These calculated values have been blurred a little, so none is exact.

The table lists the approximate r²SCAN+rVV10 with HSE06 band edges conduction band discontinuity ΔE_c (positive if higher in SiC2N4) for Pn-3m SiC2N4(100) on Fm-3m CaO(100) as 0.62 eV.
For a system consisting of the perovskite YScO3(110)/trigonal GeO2(10-10) heterojunction, the approximate r²SCAN+rVV10 with HSE06 band edges conduction band discontinuity ΔE_c (positive if higher in YScO3) is about 2.47 eV.
For the conduction band discontinuity ΔE_c (positive if higher in Sr2SnS4) for the orthorhombic Sr2SnS4(100)/cubic ZnS(110) heterojunction, the approximate r²SCAN+rVV10 with HSE06 band edges value is about 0.05 eV.
For reference, the approximate r²SCAN+rVV10 with HSE06 band edges conduction band discontinuity ΔE_c (positive if higher in MoO3) for the orthorhombic MoO3(100)/trigonal HfSe2(0001) heterojunction is -0.90 eV.
We report the approximate r²SCAN+rVV10 with HSE06 band edges conduction band discontinuity ΔE_c (positive if higher in BN) for the c-BN(110)/trigonal Pr2O2Se(0001) heterojunction (remark: 4f levels left out) as about 2.04 eV.
Entry for P42/mnm TiO2(100) on Fm-3m MgO(100): approximate r²SCAN+rVV10 with HSE06 band edges conduction band discontinuity ΔE_c (positive if higher in TiO2) = -3.21 eV.
The table lists the approximate r²SCAN+rVV10 with HSE06 band edges conduction band discontinuity ΔE_c (positive if higher in La2Si2O7) for the monoclinic La2Si2O7(001)/tetragonal LaCuOS(001) heterojunction as about 1.2 eV.
For the chalcopyrite MgGeP2(100)/tetragonal CuBSe2(101) heterojunction, the conduction band discontinuity ΔE_c (positive if higher in MgGeP2) expected from approximate r²SCAN+rVV10 with HSE06 band edges is -0.4 eV.
